These calculated values have been blurred a little, so none is exact

According to approximate HSE06, La on Hf's site next to W on Hf's site in HfZrO4 (Pc) (an ordered alloy) has a thermodynamic -1/-2 level above the valence band of 4.7 eV.
At the approximate HSE06 level, C at a site normally held by S as a nearest neighbour of a single W vacancy in 2H-WS2 shows a fixed-charge binding energy (q = -2) of 0.7 eV.
According to approximate r2SCAN, the +2 state of Ca in interstitial configuration in ZnS (F-43m) (zinc-blende) has a long-range migration barrier (in all three dimensions) of 0.64 eV.
According to approximate HSE06, the nearest-neighbour configuration of N occupying one O site and N substituting for O in α-quartz SiO2 has a transition level above valence band (-1/-2) of 5.35 eV.
According to approximate HSE06, the nearest-neighbour configuration of Mg substituting for Zr and a single Al atom replacing Zr in monoclinic ZrO2 (remark: the host may rearrange around Al_Zr–Mg_Zr(+1); the host may rearrange around Al_Zr–Mg_Zr(0)) has a +1/0 ionization level above the VBM of 0.82 eV.
According to approximate r2SCAN, Ca_i^+2 in La2O3 (hexagonal) has an energy barrier for diffusion (excluding formation) (within the (0 0 1) plane) of 1.31 eV.
According to approximate r2SCAN, diffusing N interstitials in NiSi2 (Fm-3m) (fluorite-type) (remark: The final single points moved r2SCAN's barrier by +0.14 eV, so it depends on the k-points, or on which electronic state a run finds) has a hopping barrier for long-range diffusion (in all three dimensions) of 0.67 eV.
At the approximate HSE06 level, the C_i-H_i pair in diamond cubic Si shows a 0/-1 charge-state transition energy above the VBM of 1.29 eV.
At the approximate HSE06 level, the Li_i defect in the first coordination shell of the Fe-on-Ga substitution in beta-Ga2O3 (C2/m) shows a binding energy (positive if they attract) (Fe_Ga(+1) + Li_i(+1) → Fe_Ga–Li_i(+2)) of -0.42 eV.
According to approximate HSE06, Mg occupying one Al site and the La monovacancy on neighbouring sites in rhombohedral LaAlO3 (R-3c) (remark: the host may rearrange around Mg_Al–v_La(0)) has a thermodynamic 0/-3 level above the valence band of 0.98 eV.
According to approximate HSE06, a Cu interstitial beside C on the O site in monoclinic HfO2 (remark: the host may rearrange around C_O–Cu_i(-3); a level of C_O–Cu_i may be missing) has a reaction energy gain for C_O(-2) + Cu_i(-1) → C_O–Cu_i(-3) of 1.02 eV.
According to approximate HSE06, Ga atom at an interstitial site carrying total charge +1 in Y2O3 (Ia-3) (bixbyite) has a diffusion barrier (in all three dimensions) of 0.1 eV.
At the approximate HSE06 level, the nearest-neighbour configuration of C substituting for Al and one Mg atom in place of a host Al atom in sapphire (Al2O3) shows a binding energy (positive if they attract) (C_Al(+1) + Mg_Al(0) → C_Al–Mg_Al(+1)) of 1 eV.
At the approximate HSE06 level, B on Ga's site next to C on N's site in wurtzite GaN (remark: B_Ga–C_N(+3) has rearranged away from the named sites) shows a transition level above valence band (+3/0) of 0.97 eV.
According to approximate HSE06, the F_O-F_O complex in quartz-type GeO2 has a position of the +2/0 level above the VBM of 2.64 eV.
According to approximate HSE06, Mg on B's site next to a vacancy of N in bulk hexagonal BN has a transition level for -1/-2 relative to the VBM of 5.06 eV.
At the approximate HSE06 level, the N-on-C substitution and the B-on-C substitution side by side in diamond shows an energy of the 0/-1 transition above the valence band top of 4.75 eV.
According to approximate HSE06, Al on Si's site next to Al on Si's site in 4H-SiC has a location of ε(-1/-2) above the valence band edge of 0.51 eV.
At the approximate r2SCAN level, W on interstitial sites [0] in GaAs (zinc-blende) (remark: At the highest saddle the closed shell isn't the lowest electronic state; If the spin changes on the way, to 2 unpaired electrons, the barrier in r2SCAN in the smaller cell could be as low as 1.54 eV) shows a migration barrier (in all three dimensions) of 1.76 eV.
At the approximate HSE06 level, a complex of Si occupying one In site and a single H interstitial at nearest-neighbour separation in bixbyite In2O3 (Ia-3) shows a binding energy (positive if they attract) (Fermi level at the host's own trapped hole's level) of 0.66 eV.
According to approximate HSE06, a complex of O in place of one N atom and Si substituting for N in β-Si3N4 has a transition level above valence band (0/-1) of 3.91 eV.
At the approximate HSE06 level, yttrium hopping via vacancies in Sc2O3 (Ia-3) (bixbyite, on Sc's site, paired with a vacancy of Sc, charge -3) shows an activation energy for migration (along [1 1 -1]) of 2.75 eV.
According to approximate HSE06, boron replacing a silicon atom paired with nitrogen on the oxygen site in hafnon, HfSiO4 (remark: B_Si–N_O(+4) has rearranged away from the named sites) has a transition level above valence band (+4/+3) of 1.37 eV.
At the approximate HSE06 level, Al substituting for Zn adjacent to interstitial H in zinc-blende ZnTe shows a binding energy when E_F lies at the valence band's top of -0.4 eV.
At the approximate HSE06 level, the 1NN complex of an extra H atom between lattice sites with a single C atom replacing N in wurtzite AlN (P63mc) shows a binding energy with the Fermi level at mid-gap of 1.89 eV.
According to approximate HSE06, K on Sn's site next to a vacancy of Sn in alpha-SnO (P4/nmm) has a E_B (neutral) of -0.29 eV.
At the approximate r2SCAN level, the interstitial B atom in charge state +1 in zinc-blende InP shows a kinetic barrier to long-range diffusion (in all three dimensions) of 1.09 eV.
According to approximate HSE06, Al in place of one Mg atom paired with N in place of one O atom in B1 MgO (remark: Al_Mg–N_O(+4) may not be converged) has a +4/+2 ionization level above the VBM of 0.31 eV.
According to approximate r2SCAN, substitutional Ge on the Ni sublattice diffusing with a Ni vacancy in fcc Ni has a migration barrier (in all three dimensions) of 1.51 eV.